These notes report only estimates from a machine-learned model of what the named methods would give, not calculations or measurements. Some random noise has been added.

Estimated binding energy (positive if they attract) (between neutral defects) for a Mn-on-Si substitution next to a vanadium-on-Si substitution in zinc-blende SiGe (ordered arrangement of the alloy atoms) (estimated HSE06): 1.13 eV.
Based on estimated r2SCAN, the energy of segregation (dopant at the optimal interface site minus dopant in the semiconductor) for carbon on a host lattice site at the Ge(111) face beneath a layer of Al (remark: an idealized interface) is estimated at -1.7 eV.
In the case of the chromium interstitial bound to a vacancy decorated with two As on adjacent substitutional sites in diamond-cubic Ge (Fd-3m), the interstitial binding energy (relative to the existing neutral cluster and a distant neutral interstitial, positive if bound) from estimated HSE06 is 2.6 eV.
Within the estimated HSE06 approximation, the binding energy for neutral pair from neutral constituents (positive means attraction) for Cr on Zn's site next to Ru on Zn's site in wurtzite ZnO (P63mc) takes the value about 2.03 eV.
Turning to the W–Te complex (WHf–TeO) in monoclinic hafnium(IV) oxide (P21/c, no. 14), the estimated HSE06 binding energy (positive if they attract) (between neutral defects) amounts to 1.30 eV.
With exchange and correlation described by estimated r²SCAN+rVV10, the work of separation after relaxation for the In(101)/fluorite-structured CeO2(111) interface after the addition of 1.11 ML of aluminum (remark: this method failed a lab check: a work of adhesion's change between two substrates) is 1.3 J m-2.
The short answer is that the estimated r2SCAN segregation energy (energy change on moving the dopant from inside the semiconductor to its most stable interface site) for ZrVSi on Si(110) with the Mn_i defect at the interface (remark: an idealized interface) is -2.31 eV.
At the estimated r2SCAN level, the separation energy per unit area (after relaxation, impurity kept on the side that minimizes the energy) for the Al3Sc(111)/Zr-terminated aluminium diboride-structured ZrB2(0001) stack with phosphorus at an areal density of 5.3 nm^-2 between the layers (remark: not checked against measurements) is about 1.9 J m-2.
The estimated HSE06 functional places the complex binding energy (neutral defects, positive means attraction) for a N vacancy neighboring a Fe interstitial defect in AlN at 2.8 eV.
The binding energy Eb (positive means attraction) for neutral defects for an interstitial Cl atom adjacent to an interstitial Fe atom in diamond cubic Si (Fd-3m, cubic), according to estimated HSE06, is 0.12 eV.
Estimated HSE06 predicts the binding energy (positive if they attract) (between neutral defects) for a N vacancy defect paired with Bi incorporated on the Si sublattice in Si2N2O (Cmc21) to be 6.30 eV.
The estimated r2SCAN interfacial dopant segregation energy for substitutional gallium on the Ge site at an interface site in the Tl/Ge(001) stack (remark: an idealized interface) is -0.5 eV.
Turning to rhombohedral trifluoride-structured AlF3(01-12) covered first with 1.3e15 atoms/cm² of fluorine and then with Pt(111) (remark: this method failed a lab check: a work of adhesion's change between two substrates), the estimated r²SCAN+rVV10 relaxed separation work amounts to 0.37 J m-2.
Question: For the Au(001)/delafossite-structured PtCoO2(01-12) interface after the addition of 0.70 ML of oxygen (remark: not checked against measurements), what is the relaxed work of separation in estimated r2SCAN? Answer: about 1.21 J m-2.
The estimated HSE06 result for the pair binding energy for neutral pair from neutral constituents (positive means attraction) of a pair made of Cl substituting for Se and Al substituting for W in 2H-WSe2 is 2.0 eV.
As for Tm on SiGe(001) with aluminum occupying one Si site at the interface (remark: an idealized interface), the bulk-to-interface transfer energy (dopant energy at the best interface site minus that in the semiconductor) with estimated r2SCAN comes out at -1.0 eV.
With exchange and correlation described by estimated r2SCAN, the solute segregation energy (energy with the dopant at its preferred interface site less that with it in the semiconductor) for a single molybdenum interstitial at the plane of contact between W and Si(111) (remark: an idealized interface) is -2.4 eV.
The predicted relaxed adhesion energy (work per area to split the interface, minimized over which surface keeps the impurity) for an overlayer of In(101) on Al-terminated aluminium diboride-structured AlB2(0001) with hydrogen at an areal density of 5.7 nm^-2 at the buried interface (remark: this method has passed no lab check, and failed one on pairs that react), using estimated r²SCAN+rVV10, is about 0.7 J m-2.
